Rough figures, taken from calculations and perturbed at random

crystal, space group, case, theory, remark, result
4H-SiC, "P6_3mc, no. 186", complex of a C vacancy and an O-on-C substitution, approximate HSE, -, "binding energy of the complex (O_C[+] + V_C[0] -> (O_C–V_C)[+], energy cost of separating the pair) 2.15 eV"
Si, -, complex of substitutional Te and substitutional C, approximate HSE, -, "binding energy of the complex (E_F = E_v + E_g/2, energy cost of separating the pair) 0.46 eV"
wurtzite GaN, P63mc, As on N's site next to Ca on Ga's site, approximate HSE, As_N–Ca_Ga can rearrange into a lower defect, "binding energy of the complex (As_N[0] + Ca_Ga[−] -> (As_N–Ca_Ga)[−], energy cost of separating the pair) -0.17 eV"
HfZrO4, Pc, "interstitial H next to interstitial H, an ordered alloy", approximate HSE, -, "binding energy of the complex (H_i[−] + H_i[+] -> (H_i–H_i)[0], energy cost of separating the pair) 0.26 eV"
monoclinic HfO2, P21/c, Sr on Hf's site next to Ti on Hf's site, approximate HSE, the host may rearrange around Sr_Hf–Ti_Hf(0); the host may rearrange around Sr_Hf(0), "binding energy of the complex (neutral defects, energy cost of separating the pair) 0.54 eV"
alpha-Al2O3, R-3c, C on Al's site next to Ge on Al's site, approximate HSE, C_Al–Ge_Al(-2) has rearranged away from the named sites; the host may rearrange around C_Al–Ge_Al(-2), "binding energy of the complex (C_Al[−] + Ge_Al[−] -> (C_Al–Ge_Al)[2−], energy cost of separating the pair) 1.86 eV"